{"compound": "AgGeTe glass (atomic ratio Ag:Ge:Te = 28:33:39)", "method": "ML-r²SCAN+rVV10", "remark": "a learned potential made the glass", "formation energy [eV/atom]": 0.06}
{"compound": "Co-Ti-Mg metallic glass (12 at.% Ti and 10 at.% Mg, balance Co)", "method": "ML-DFT (r2SCAN)", "remark": "a learned potential made the glass", "formation energy [eV/atom]": 0.03}
{"compound": "Zn–Sn–W–O glass (23.3 at.% Zn, 8.9 at.% Sn, 6.6 at.% W and 61.1 at.% O)", "method": "ML-r²SCAN+rVV10", "remark": "a learned potential made the glass", "formation energy [eV/atom]": -1.80}
{"compound": "SiSeS glass (atomic ratio Si:Se:S = 24:62:14)", "method": "ML-r²SCAN+rVV10", "remark": "a learned potential made the glass", "formation energy [eV/atom]": -0.32}
{"compound": "Te27.9Si4.7Ca1O66.3 glass", "method": "ML-r²SCAN+rVV10", "remark": "a learned potential made the glass", "formation energy [eV/atom]": -1.38}
{"compound": "amorphous Si59C41 at 1.911 g/cm³", "method": "ML-r²SCAN+rVV10", "remark": "a learned potential made the glass", "formation energy [eV/atom]": 0.41}
{"compound": "amorphous B54Si46 oxynitride with 70% N", "method": "ML-r²SCAN+rVV10", "remark": "a learned potential made the glass", "formation energy [eV/atom]": -1.45}
{"compound": "amorphous Si64Zr21Co15 oxide", "method": "ML-r²SCAN+rVV10", "remark": "a learned potential made the glass", "formation energy [eV/atom]": -2.99}